Neural-network predictions for materials that may not exist (not calculations):

[ML-r2SCAN] RbNaMgP₂O₇ in Pna2₁: effective mass of a hole (m*_h) = 11.5 m_0
[ML-r2SCAN+rVV10] Ag₂CdSiTeS₃ in Cm: effective mass of a hole (m*_h) = 0.82 m_0
[ML-r2SCAN] La(SH)3 in P63/m: effective mass of a hole (m*_h) = 0.80 m_0
[ML-r2SCAN+rVV10, averaged at 300 K] CaCO3 in R3m: average hole effective mass = 2.14 m_0
[ML-r2SCAN+rVV10] C₁₂H₆N₁₈ONa₂ in C2/c: effective mass of a hole (m*_h) = 15.6 m_0
[ML-r2SCAN+rVV10] Li2PoO3 in Cmme: effective mass of a hole (m*_h) = 2.09 m_0
[ML-r2SCAN+rVV10] Ca₆AlP₅ in P6₃/mcm: effective mass of a hole (m*_h) = 0.77 m_0
[ML-r2SCAN+rVV10] Sr₂SbBr in R-3m: effective mass of a hole (m*_h) = 1.11 m_0
[ML-r2SCAN+rVV10] Cd₃In₂S₆ in R3: effective mass of a hole (m*_h) = 1.27 m_0
[ML-r2SCAN+rVV10] BaSr₃Ca₂As₃I₂F in R3m: effective mass of a hole (m*_h) = 1.68 m_0
[ML-r2SCAN] Ca₇Mg₂CrN₇ in Pnma: effective mass of a hole (m*_h) = 10.2 m_0
[ML-r2SCAN] Mg2HfSnN4 in P2/m: effective mass of a hole (m*_h) = 0.93 m_0
[ML-r2SCAN+rVV10] Ba3Sb2S8 in R-3m: effective mass of a hole (m*_h) = 0.91 m_0
[ML-r2SCAN] Li₂SnO₃ in P3₁12: effective mass of a hole (m*_h) = 3.9 m_0
[ML-r2SCAN] Be₃Sc₂Th₃O₁₂ in Ia-3d: effective mass of a hole (m*_h) = 2.32 m_0
[ML-r2SCAN+rVV10] LiBeGaBr4 in P21/m: effective mass of a hole (m*_h) = 1.21 m_0
[ML-r2SCAN+U] Mn₂Pd₃Nb(PO₄)₆ in R3: effective mass of a hole (m*_h) = 10.3 m_0
[ML-r2SCAN] Ga4N3P in P-43m: effective mass of a hole (m*_h) = 0.70 m_0
[ML-r2SCAN] Ba₂Cu(PO₄)₂ in R3: effective mass of a hole (m*_h) = 11.9 m_0
[ML-r2SCAN+U] Ca₄FeMoO₈ in C2/m: effective mass of a hole (m*_h) = 8.6 m_0
[ML-r2SCAN+rVV10] C₁₂H₁₃NO₈ in P-1: effective mass of a hole (m*_h) = 12.7 m_0
[ML-r2SCAN+U] TaCo2P3O13 in C2221: effective mass of a hole (m*_h) = 5.0 m_0
[ML-r2SCAN] YInF6 in R-3m: effective mass of a hole (m*_h) = 2.60 m_0
[ML-r2SCAN] Mn₃BeAl₂Cu₂O₈ in P-3m1: effective mass of a hole (m*_h) = 6.4 m_0
[ML-r2SCAN] Rb₄CeMnO₈ in Cmc2₁: effective mass of a hole (m*_h) = 9.6 m_0
[ML-r2SCAN+rVV10] Cs₂PbIBrCl₂ in I4mm: effective mass of a hole (m*_h) = 0.43 m_0
[ML-r2SCAN] CsKI4O11 in P1: effective mass of a hole (m*_h) = 2.96 m_0
[ML-r2SCAN+rVV10] ordered Cs₀.₅Na₀.₅GaI₄ in R-3: effective mass of a hole (m*_h) = 3.6 m_0
[ML-r2SCAN] LiInGeF6 in P-1: effective mass of a hole (m*_h) = 2.51 m_0
[ML-r2SCAN+rVV10] KYInTe₂S in R3m: effective mass of a hole (m*_h) = 0.92 m_0
[ML-r2SCAN] PdHf2O6 in P21/c: effective mass of a hole (m*_h) = 3.9 m_0
[ML-r2SCAN+U] Na2RuCr2O6 in C2/m: effective mass of a hole (m*_h) = 5.2 m_0